# Values estimated by a neural network for possibly hypothetical materials (not simulated directly)

ML-r2SCAN run on La17 Ni1 O7 Pt1 Si14 in No. 62 (remark: without LO-TO splitting) finished: top optical phonon = 466 cm-1
ML-r2SCAN run on Ca1 O28 Si8 Sr1 Ta4 in No. 1 (remark: without LO-TO splitting) finished: top optical phonon = 1179 cm-1
ML-r²SCANh run on Ge2 O6 Te1 in No. 157 (remark: without LO-TO splitting) finished: top optical phonon = 800 cm-1
ML-HSE06 run on Ca1 S4 Y2 in No. 227 (remark: without LO-TO splitting) finished: top optical phonon = 326 cm-1
ML-r2SCAN run on C4 Si3 in No. 33 (remark: without LO-TO splitting) finished: top optical phonon = 1327 cm-1
ML-r²SCAN+U run on Ca1 O3 V1 in No. 62 (remark: without LO-TO splitting) finished: top optical phonon = 781 cm-1
ML-PBE0 run on As2 O7 Sr2 in No. 12 (remark: without LO-TO splitting) finished: top optical phonon = 947 cm-1
ML-r²SCAN+rVV10 run on IrOsSbTeSeS in P-1 (remark: without LO-TO splitting) finished: top optical phonon = 360 cm-1
ML-r2SCAN run on Nb1 O1 in No. 194 (remark: without LO-TO splitting) finished: top optical phonon = 551 cm-1
ML-r²SCAN+U run on Fe1 O5 V1 Zn1 in No. 9 (remark: without LO-TO splitting) finished: top optical phonon = 916 cm-1
ML-HSEsol run on Be1 Mg1 Se2 in No. 122 (remark: without LO-TO splitting) finished: top optical phonon = 488 cm-1
ML-r²SCAN+U run on MgNi2O3 in R3m (remark: without LO-TO splitting) finished: top optical phonon = 584 cm-1
ML-r²SCAN+rVV10 run on Mg(BrO₃)₂·2H₂O in No. 14 (remark: without LO-TO splitting) finished: top optical phonon = 3671 cm-1
ML-HSE06 run on La1 Li3 O12 Si2 Ta2 in No. 201 (remark: without LO-TO splitting) finished: top optical phonon = 944 cm-1
ML-r2SCAN run on Ca2 Cr1 Mg1 N4 in No. 59 (remark: without LO-TO splitting) finished: top optical phonon = 935 cm-1
ML-r2SCAN run on YTl3F12 in R-3c (remark: without LO-TO splitting) finished: top optical phonon = 537 cm-1